Rough figures, taken from calculations and perturbed at random.

For an oxygen–lithium defect pair (ON–LiAl) in aluminium nitride (AlN), the pair binding energy (Li(Al)′′ + O(N)^{•} ⇌ (Li(Al)-O(N))′, energy cost of separating the pair) expected from approximate r2SCAN is about 2.2 eV.
The mean segregation energy ΔE_seg per point defect that approximate r²SCAN (VASP, on a learned potential's structure, coarse mesh) assigns to a Σ17(334) grain boundary in W with Cl in hole 1 and Cl in hole 3 and its tight atom taken out is about -2.9 eV.
For reference, the approximate HSE06+SOC conduction band offset ΔEc (positive if lower in the first layer) for the interface of InxGa1−xP (x = 0.1875) with InxGa1−xP (x = 0.3125) on a (001) In0.4375Al0.5625P substrate is about 0.25 eV.
The approximate HSE06 value of the pair binding energy (neutral pair from neutral constituents, energy cost of separating the pair) for a gallium–beryllium defect pair (GaAs–BeGa) in gallium(III) arsenide (GaAs) is about 0.6 eV.
For a system consisting of an oxygen–indium divacancy (VO–VIn) in cubic indium sesquioxide, the approximate r2SCAN lowest energy found at a separation of 4.31 Å relative to the nearest-neighbor pair (charge state -1) is about 1.0 eV.
Note on the interface of Al0.3125Ga0.6875As0.625Sb0.375 with GaAs on a (001) GaAs substrate: conduction band offset ΔEc (positive if lower in the first layer) with approximate HSE06+SOC is 0.05 eV.
[approximate HSE06] The ΔE_seg (In0.5Ga0.5P bulk → interface) for Si substituting for Ga or In at the In0.5Ga0.5P/GaAs(001) interface (1.56×10¹⁴ cm⁻²) is about 0.11 eV.
